According to ML-DFT-r2SCAN, Mn in Cu at 700 K has a free energy change per solute atom on segregation from the bulk to grain boundaries of -0.23 eV.
According to ML-DFT-r2SCAN, Ag2PbS3 (P6122, #178) has a Drude plasma energy ħΩ_p of 1.25 eV.
At the ML-DFT-r2SCAN level, Na7HfTi7FeSe16 (I41/amd) shows a compression modulus of 57 GPa.
According to ML-r2SCAN, from the Fermi surface, Li2Mo3N6 (P-6m2, #187) has an average Drude plasma frequency of 3.15 eV.
According to ML-DFT-r2SCAN, Ba2YTaSe6 (P21/c, #14) has an ε(0) of 63.0.
According to ML-HSEsol, Mg4Zn3Ga4TeAs8 (P21, #4) (remark: without LO-TO splitting) has a highest Γ-point phonon frequency of 309 1/cm.
At the ML-DFT-r2SCAN level, a-Al2O3 with a crystalline Ta3Nb metal gate, with 7 interfacial O atoms per nm² (remark: a learned potential made the glass; this method failed a lab check) shows an effective work function (EWF) of 4.20 eV.
According to ML-r2SCAN with HSE06's shift, a-Ge0.5Sb0.27Te0.23 (remark: a learned potential made the glass; this method failed a lab check) has a predicted Tauc bandgap Eg of 0.27 eV.
At the ML-DFT-r2SCAN level, YRu6As4 (P-6m2) shows a ħω_p (r²SCAN) of 2.93 eV.
At the ML-DFT-r2SCAN level, YLi2Zn2V3O12 (I41/acd, #142) (temperature: 300) shows a mean κ_lat at 300 K with no phonon–isotope scattering (r2SCAN phonon BTE) of 2.82 W/(m·K).
At the ML-r2SCAN with HSE06's shift level, a-La0.72Hf0.28O1.64 (remark: a learned potential made the glass; this method failed a lab check) shows a predicted Tauc bandgap Eg of 5.18 eV.
At the ML-HSE06 + spin-orbit coupling level, In0.75Al0.1875Ga0.0625As/In0.3125Al0.6875As0.9375P0.0625 on Al0.5625Ga0.4375Sb(001) (remark: this method failed a lab check) shows a band offset CBM(second layer) − CBM(first layer) of 0.64 eV.
At the ML-DFT-r2SCAN level, CuGa2 on GaN(000-1) shows an energy per unit interface area of 1.00 J m⁻².
According to ML-DFT-r2SCAN, Ti2HgO (R3m, #160) has a predicted energy band gap of 0.00 eV.
At the ML-r2SCAN+rVV10 with HSE06 band edges level, P42/mnm TaO2(100) on R3m GeTe(11-20) (remark: this method failed a lab check) shows a Schottky barrier Φn of 0.47 eV.
At the ML-r2SCAN+rVV10 level, a-Ag0.16P0.11Se0.73 (remark: a learned potential made the glass) shows a formation energy per atom (E_form) of 0.04 eV atom⁻¹.